# Output of a DFT surrogate for known or invented materials

With ML-r²SCAN, we obtain for trigonal MnPtCuZn (P-3m1) an electrical resistivity at 300 K of 10.8 μΩ cm.
With ML-r²SCAN, we obtain for tetragonal SmAg2Si2 (I4/mmm) an electrical resistivity at 300 K of 12.0 μΩ cm.
Calculations on tetragonal TiRu4AlSi2 (P4/mmm) with ML-r²SCAN yield an electrical resistivity at 300 K of 9.4 μΩ cm.
Calculations on Pr2CoZn (P21/m) with ML-r²SCAN yield an electrical resistivity at 300 K of 112 μΩ cm.
Calculations on cubic VC (Fm-3m) with ML-r²SCAN yield an electrical resistivity at 300 K of 35.3 μΩ cm.
With ML-r²SCAN, we obtain for tetragonal CaNiSi3 (I4mm) an electrical resistivity at 300 K of 17.8 μΩ cm.
With ML-r²SCAN, we obtain for orthorhombic Y2ZnIn3Ni (Imm2) an electrical resistivity at 300 K of 31.9 μΩ cm.
With ML-r²SCAN, we obtain for hexagonal Er3Mn11Co9Ir3 (P63mc) an electrical resistivity at 300 K of 113 μΩ cm.
With ML-r²SCAN, we obtain for YAl2In2 (R3m) an electrical resistivity at 300 K of 17.5 μΩ cm.
With ML-GGA-PBEsol, we obtain for Ho2NiAs2 (P63/mmc) an electrical resistivity at 300 K of 53 μΩ cm.
With ML-r²SCAN, we obtain for trigonal Ti10Ge7 (P-31m) an electrical resistivity at 300 K of 81 μΩ cm.
With ML-r²SCAN, we obtain for cubic MgSc3N (Pm-3m) an electrical resistivity at 300 K of 55 μΩ cm.
With ML-r²SCAN, we obtain for Ni2Zn3Si (Fd-3m) an electrical resistivity at 300 K of 14.4 μΩ cm.
Calculations on trigonal La2Y2CuSbC2 (P-3m1) with ML-r²SCAN yield an electrical resistivity at 300 K of 109 μΩ cm.
With ML-GGA-PBEsol, we obtain for triclinic Ba2AgN (P-1) an electrical resistivity at 300 K of 106 μΩ cm.
Calculations on tetragonal YPt4As2 (P42/mnm) with ML-r²SCAN yield an electrical resistivity at 300 K of 66 μΩ cm.